About these data: all values are estimated by a machine-learned model of the named method and are neither calculated nor measured. Some random noise has been added.

For the binding energy for neutral pair from neutral constituents (energy cost of separating the pair) of P on C's site next to interstitial Cl in 4H-SiC (P63mc), estimated HSE06 yields 2.5 eV.
Based on estimated r2SCAN, the interfacial work of separation for Pd(001) in contact with SnO2(101) across an interface containing C impurities at 3.7e14 cm⁻² (remark: not checked against measurements) is estimated at 0.9 J/m2.
For sodium on a lattice site complexed with molybdenum at an interstitial site in diamond-cubic germanium, we find the estimated HSE06 binding energy (positive if they attract) (between neutral defects) to be about 2.4 eV.
The entry for Pd at an interstitial site next to an Y atom occupying a Ga lattice site in GaSb records the estimated HSE06 complex binding energy (positive if bound) for neutral defects as about 1.66 eV.
In this work, the complex binding energy (energy cost of separating the pair) for neutral pair from neutral constituents for the bromine–yttrium complex (BrSi–YSi) in zinc blende Si0.5Ge0.5 (F-43m, chemically ordered alloy) at the estimated HSE06 level is 1.7 eV.
The estimated r2SCAN value of the interface segregation energy (lowest-energy interface site minus semiconductor bulk site) for interstitial Au located at the Si(110)/NbB2 boundary (remark: an idealized interface) is about -2.3 eV.
In the estimated HSE06 description of a dopant-vacancy complex of composition B2Zn2V in germanium, the total binding energy (fully separated minus clustered, neutral charge states throughout) is about 2.0 eV.
We consider interstitial F trapped by a dopant-vacancy complex of composition TeV in elemental silicon (Si) (remark: all defects neutral), for which the estimated HSE06 interstitial-to-cluster binding energy is 2.86 eV.
